| Crystal | Space group | System | Method | Remark | Result |
|---|---|---|---|---|---|
| SrGe(BO₃)₂ | R-3 | - | ML-r2SCAN | - | electron Frohlich coupling 3.44 |
| MnGe2I6 | C2/m | - | ML-r²SCAN+U+rVV10 | - | density 5.10 g/cm³ |
| Be₂SiTe₄ | I-42m | temperature: 300 K | ML-r²SCAN+rVV10 | - | isochoric heat capacity 1.37 MJ/(m³ K) |
| CsNdGeS₄ | P2₁2₁2₁ | - | ML-r²SCAN+rVV10 and r²SCAN | - | largest harvesting figure 0.02 GPa |
| Mg₂Pd₈Sb | C2/m | - | ML-r2SCAN | probably metallic, and in good metals electrons carry most of the heat | minimum lattice thermal conductivity 0.760 W/(m K) |
| La₄CuIn₁₂ | Im-3m | - | ML-r2SCAN | - | absorption of a small sphere in water (700 to 1350 nm) 3.22 μm²/μm³ |
| InOsGeSi2 | I4mm | neutral In vacancy | ML-r2SCAN | - | change of the net moment by a vacancy 0.000 μB |
| Ga₇Sb₁₀ | R32 | - | ML-r2SCAN | - | Poisson ratio 0.238 |
| SrIn₅Ni₇PtAu₃ | Imm2 | - | ML-r2SCAN | - | Young's modulus 113 GPa |
| TaB₂ (10-12) [P6/mmm]/Ca₃SnO (110) [Pm-3m], fit 2 | - | - | ML-r²SCAN+rVV10 | - | interface dipole 2.22 eV |
| Sc₂Rh₂Au | P4/mbm | - | ML-r2SCAN | - | rms Fermi velocity 4.25 ×10⁵ m/s |
| Ti₂Fe₄Ge₅ | Ibam | - | ML-r2SCAN | - | Poisson ratio 0.243 |
| LaTeF | P-6m2 | - | ML-r2SCAN | - | largest thickness coupling k2 2.76 % |
| Ag5Al4 | C2/m | - | ML-r2SCAN | - | bulk over shear modulus 2.75 |
| HfTa3Ga2 | P-6m2 | - | ML-r2SCAN | - | longitudinal sound speed 4.67 km/s |
| Sc2Zn2Au | P4/mbm | - | ML-r2SCAN | - | unscreened plasma energy of free electrons 4.10 eV |